None of the values below was calculated or measured; each is a machine-learned estimate of what the named method would yield. Some random noise has been added.

With exchange and correlation described by ML-predicted r2SCAN, the relaxed work of separation for Mo-ended Mo2B(001) (CuAl2 structure) covered first with N impurities at 6.0e14 cm⁻² and then with In(101) (remark: not checked against measurements) is 0.9 J/m².
With ML-predicted HSE06, the binding energy for an extra Li atom between lattice sites directly beside substitutional Sb on the Te site in CdTe (remark: all defects neutral) is about 2.0 eV.
The short answer is that the ML-predicted r2SCAN dopant segregation energy for the Hf3Si2/Si(111) interface with a single Fe interstitial (remark: an idealized interface) is -2.0 eV.
The pair binding energy that ML-predicted HSE06 assigns to substitutional vanadium on the Sc site directly beside one Ag atom in an interstitial position in bixbyite Sc2O3 (remark: all defects neutral) is 1.0 eV.
The ML-predicted HSE06 number for the binding energy (energy released when two neutral defects form a neutral pair) of substitutional In on the Ge site as a nearest neighbour of Cu substituting for Ge in SiGe, ordered as zinc blende (the real alloy is random) is 0.9 eV.
Turning to interstitial H at the interface of Mo3P on Si(111) (remark: an idealized interface), the ML-predicted r2SCAN interface segregation energy amounts to -1.1 eV.
In the case of W on the Ge sublattice as a nearest neighbour of Co substituting for Ge in SiGe, ordered as zinc blende (the real alloy is random) (remark: all defects neutral), the pairwise binding energy from ML-predicted HSE06 is about 0.5 eV.
The value we adopt for the ML-predicted HSE06 pair binding strength (energy by which the neutral pair lies below its separate neutral constituents) of a complex of vanadium substituting for Al and the Pt_Al substitutional defect at nearest-neighbour separation in Al2O3 (R-3c) is 0.8 eV.
The ML-predicted HSE06 value of the defect-pair binding energy (all species neutral, positive for attraction) for a single N interstitial in the first coordination shell of a single Fe atom replacing Si in SiGe, ordered as zinc blende (the real alloy is random) is about 1.2 eV.
If ML-predicted r2SCAN is used for MnP-type NiGe(011) covered first with B at an areal density of 9.1 nm^-2 and then with RuAl(110) (remark: not checked against measurements), the resulting work of separation is 2.36 J/m².
What does ML-predicted r2SCAN give for the interfacial segregation energy of Ti at an interstitial site at the interface between PdSi (MnP type) and Si(110) (remark: an idealized interface)? -1.3 eV.
In the case of V(110) bonded to paratellurite-type TeO2(101) with 12.8 Mn atoms per square nanometre in between (remark: not checked against measurements), the relaxed separation work (lower of the values for leaving the impurity on the film or on the substrate) from ML-predicted r2SCAN is 3.34 J/m2.
The neutral-state binding energy that ML-predicted HSE06 assigns to the first-neighbour pair formed by the W_Ga substitutional defect and a single Cd atom replacing Ga in Ga2O3 is 2.22 eV.
The short answer is that the ML-predicted r2SCAN impurity-modified work of separation for Sn(100) on NbN(001) (rock salt structure) with F impurities at 1.2e15 cm⁻² trapped beneath the film (remark: not checked against measurements) is 0.2 J/m².
In this work, the relaxed work of adhesion for Cu(001) on Ta3N5(110) (pseudobrookite structure) with S at an areal density of 6.2 nm^-2 where the two meet (remark: this method failed its lab check) at the ML-predicted r2SCAN+rVV10 level is 0.6 J/m2.
Turning to CuAu(101) on B-ended NbB2(0001) (aluminium diboride structure) with 12.0 C atoms per square nanometre trapped beneath the film (remark: not checked against measurements), the ML-predicted r2SCAN relaxed work of separation (cost per unit area of detaching the film, with the impurity on the more favourable face) amounts to 0.54 J/m2.
ML-predicted HSE06 predicts the binding energy (drop in energy from two distant neutral defects to one neutral pair) for a single O vacancy in the first coordination shell of interstitial Mo in bixbyite Y2O3 to be 2.03 eV.
For reference, the ML-predicted HSE06 defect-pair binding energy (all species neutral, positive for attraction) for a complex of Cl substituting for O and a vacancy on the O sublattice at nearest-neighbour separation in bixbyite Y2O3 is 0.0 eV.
